Machine-learning estimates, not calculations

{"formula": "trigonal Ta2C (01-11)/tetragonal Sn (100) interface", "xc": "ML-predicted r2SCAN+rVV10", "ideal work of separation (W_sep) [J/m²]": 2.42}
{"formula": "hexagonal AuSn (10-10)/cubic GaAs (100) interface", "xc": "ML-predicted r2SCAN+rVV10", "remark": "this method failed a lab check: work of separation", "ideal work of separation (W_sep) [J/m²]": 1.34}
{"formula": "tetragonal W2B (211)/tetragonal LaOBr (001) interface", "xc": "ML-predicted r2SCAN+rVV10", "remark": "this method failed a lab check: work of separation", "ideal work of separation (W_sep) [J/m²]": 0.51}
{"formula": "Pnnm CuSe2(101) on Pnma PdSi(101)", "xc": "ML-predicted r2SCAN+rVV10", "ideal work of separation (W_sep) [J/m²]": 1.23}